Rough figures, taken from calculations and perturbed at random

## polar orthorhombic HfO2 [Pca21, No. 29], Al–Si complex (Al_Hf–Si_Hf)
approximate HSE06 results
remark: the host may rearrange around Al_Hf–Si_Hf(+1); the host may rearrange around Al_Hf–Si_Hf(+2)
(2+/+) level relative to the valence band maximum: 0.44 eV